Machine-learning estimates for real and hypothetical materials (not calculations).

Te0.7Al0.3O1.85 glass was studied in ML-r2SCAN with HSE06's shift (remark: a learned potential made the glass; this method failed a lab check), where its predicted Tauc gap energy ET equals 3.76 eV.